# Machine-learning estimates for real and hypothetical materials

Compound & Symmetry & Case & Functional & Result \\
\hline
DyGe2P2 & I4/mmm & - & ML-DFT (r2SCAN) & density 5.9 g/cm³ \\
Sc2Te3 & P-31c & at 300 K & ML-r²SCAN+rVV10 & LTC along the c-axis 3.0 W/(m·K) \\
Na2PdF5 & C2/m & - & ML-DFT (r2SCAN) & electron effective mass for density of states calculations 7 m_0 \\
Zr2AuAl6Ge4 & R-3m & - & ML-DFT (r2SCAN) & imaginary dielectric function ε$_2$ (interband only) at 1.5 eV 18 \\